AsBi$_3$Hf$_2$S$_2$Se$_5$ (P2$_1$/m) / ML-r2SCAN+rVV10 / predicted rate of change of the minimum vertical gap with the natural logarithm of volume: 2.18 eV
F$_5$FeSb (C2/c) / ML-r2SCAN+U / predicted rate of change of the minimum vertical gap with the natural logarithm of volume: -0.52 eV
CoF$_6$Sr$_2$ (P2$_1$/c) / ML-r2SCAN+U / predicted rate of change of the minimum vertical gap with the natural logarithm of volume: 0.63 eV
O$_8$SnZr$_3$ (I$\bar{4}$2m) / ML-DFT (r2SCAN) / predicted rate of change of the minimum vertical gap with the natural logarithm of volume: -2.97 eV